Estimates for ideal, clean interfaces

{"formula": "BaNb2O6 (010)/GaSb (110) stack", "xc": "ML-estimated r²SCAN+rVV10", "separation work [J/m2]": 0.67}
{"formula": "Sn (101)/SrTl (110) stack", "xc": "ML-estimated r²SCAN+rVV10", "separation work [J/m2]": 1.31}
{"formula": "Pm-3m NiAl(110) on I4/mcm Co2B(101)", "xc": "ML-estimated r²SCAN+rVV10", "separation work [J/m2]": 4.08}
{"formula": "P6/mmm YSi2(11-20) on C2/m As2Te3(001)", "xc": "ML-estimated r²SCAN+rVV10", "remark": "this method failed a lab check: work of separation", "separation work [J/m2]": 0.84}
{"formula": "I4/mmm Ca2ZnN2(001) on R3m GeTe(11-20)", "xc": "ML-estimated r²SCAN+rVV10", "separation work [J/m2]": 0.56}
{"formula": "Fm-3m HfN(100) on P4/nmm NaMgAs(001)", "xc": "ML-estimated r²SCAN+rVV10", "remark": "this method failed a lab check: work of separation", "separation work [J/m2]": 0.67}
{"formula": "Pm-3m VTc(110) on R-3m Y2C(0001)", "xc": "ML-estimated r²SCAN+rVV10", "separation work [J/m2]": 3.13}
{"formula": "TiN (001)/TiAl-terminated Ti3AlN (111)", "xc": "ML-estimated r²SCAN+rVV10", "remark": "this method has passed no lab check, and failed one on pairs that react", "ideal work of separation (W_sep) [J/m2]": 2.71}
{"formula": "I4/mcm Ta2Si(112) on P63/mmc BaAgSb(0001)", "xc": "ML-estimated r²SCAN+rVV10", "remark": "this method failed a lab check: work of separation", "separation work [J/m2]": 1.52}
{"formula": "MnPt (110)/Sc3InN (100) stack", "xc": "ML-estimated r²SCAN+rVV10", "separation work [J/m2]": 3}
{"formula": "KHoS2 (0001)/Cs2TeBr6 (111) stack", "xc": "ML-estimated r²SCAN+rVV10", "separation work [J/m2]": 0.37}
{"formula": "SbI3 (0001)/Sm2O2S (0001) stack", "xc": "ML-estimated r²SCAN+rVV10", "separation work [J/m2]": 0.37}